Estimates, from a fitted model

For each compound: ML-estimated polycrystalline bulk modulus [GPa]; ML-estimated melting temperature T_m [K]; ML-estimated Debye temperature θ_D [K]; ML-estimated shear modulus [gigapascals]; ML-estimated formation enthalpy [eV/atom]
Al2Mo5P = 230 2100 441 110 -0.34
EuSi0.0096B0.4704Pd3 = 130 1500 221 41 -0.69
CoH4C6N6 = 16 490 291 9 0.16
Si4N15 = 35 680 523 29 -0.02
zinc chloride ZnCl3 (No. 113) = 14 410 177 7.1 -1.15
BaAs = 36 1500 198 19 -1.21
YCoB4 = 200 2200 781 160 -0.65
B2FeHf = 230 2400 573 160 -0.76
GaClO = 32 1000 280 21 -1.89
intermetallic GdTm6Al5Co2 = 78 1400 274 45 -0.47
barium chromium nickel oxide BaCr2NiO5 = 120 2000 395 57 -2.31
barium silver selenide BaAg2Se2 = 47 1400 182 18 -1.03
CsY3Br10 = 14 970 136 7.3 -2.19
Ni2Mo3C0.8N0.2 = 320 1800 499 130 -0.14
KCaPO4 = 62 1600 479 35 -3.02
tin tungsten oxide Sn2WO6 = 80 1300 345 46 -1.91
Rb2.4Li0.6TiF7 = 28 830 270 16 -3.38
LiIn(GeO3)2 = 100 1700 458 50 -2.04
tantalum tungsten boride Ta0.2W0.8B = 340 3100 548 220 -0.48
intermetallic CoCs2V = 11 610 90.6 4.0 0.16
intermetallic Pd3Ni = 190 1600 311 59 -0.04
intermetallic CeCdPd4 = 130 1500 246 44 -0.67
gold oxide Au2O = 79 1100 99.1 6.9 -0.01
rubidium europium magnesium arsenide RbEuMg4As4 = 37 1500 262 26 -0.96